Machine-learning estimates, not calculations

The first-neighbour pair formed by the Te-on-O substitution and one Ca atom in place of a host In atom in c-In2O3 was studied in ML-HSE06 (remark: shallow levels aren't counted), where its energy of the +1/-1 transition above the valence band top equals 1.91 eV.
The nearest-neighbour pair of the N-on-O substitution and substitutional Sr on the Si site in α-quartz SiO2 was studied in surrogate HSE06, where its binding energy evaluated at mid-gap equals 1.07 eV.
N substituting for O beside Ag replacing a Hf atom in HfO2 (Pca21) was studied in ML-predicted HSE06 (remark: shallow levels aren't counted), where its location of ε(-2/-3) above the valence band edge equals 2.72 eV.
Li on Ga's site next to interstitial Li in zinc-blende GaAs was studied in ML-estimated HSE06, where its energy released by the reaction Li_Ga(-2) + Li_i(+1) → Li_Ga–Li_i(-1) equals 0.97 eV.
Within estimated HSE06, a nearest-neighbor pair of a Cr_i interstitial and an Al atom occupying a Zn site in wurtzite ZnO (remark: shallow levels aren't counted) is found to have a location of ε(+3/+2) above the valence band edge of 0.96 eV.
Within estimated HSE06, the nearest-neighbour configuration of an interstitial Mn atom and the P_C substitutional defect in diamond (C) (remark: shallow levels aren't counted) is found to have a transition level above valence band (0/-1) of 5.23 eV.
Within ML-estimated HSE06, a complex of substitutional Fe on the Ge site and Ti occupying one Ge site at nearest-neighbour separation in α-quartz GeO2 is found to have a binding energy of the neutral pair of 0.22 eV.
A complex of the Ta-on-Ti substitution and Mo at a site normally held by Ti at nearest-neighbour separation in anatase TiO2 was studied in ML-HSE06 (remark: shallow levels aren't counted), where its location of ε(+2/+1) above the valence band edge equals 3.26 eV.
Within surrogate HSE06, sulfur at a nitrogen site paired with interstitial nickel in alpha-GaN (remark: shallow levels aren't counted) is found to have a transition level below conduction band (+2/+1) of 1.99 eV.
Within estimated HSE06, C on O's site next to Sn on La's site in rhombohedral perovskite LaAlO3 (remark: shallow levels aren't counted) is found to have a ε(0/-1) above the valence band maximum of 3.14 eV.
Within ML-estimated HSE06, an interstitial Mn atom next to Mo substituting for Sn in litharge-type SnO is found to have a binding energy in the neutral charge state of 0.62 eV.
Within ML-HSE06, Mn on Al's site next to a vacancy of Al in α-Al2O3 (remark: shallow levels aren't counted) is found to have a thermodynamic -3/-4 level above the valence band of 5.07 eV.
Within ML-estimated r2SCAN, interstitial Fe in the +1 charge state in LiTaO3 (rhombohedral) is found to have an activation energy for migration of 1.52 eV.
Within estimated HSE06, As on Si's site next to interstitial Na in diamond cubic Si is found to have a binding energy for As_Si(+1) + Na_i(+1) + 2 e⁻ → As_Si–Na_i(0) of 0.09 eV.
A single Sc atom replacing B as a nearest neighbour of Zr at a site normally held by B in BN (F-43m) was studied in surrogate HSE06 (remark: shallow levels aren't counted), where its ε(+1/0) − E_V equals 4.37 eV.
Within surrogate HSE06, B on Al's site next to O on N's site in wurtzite AlN is found to have an energy gain upon B_Al(0) + O_N(-1) → B_Al–O_N(-1) of 0.9 eV.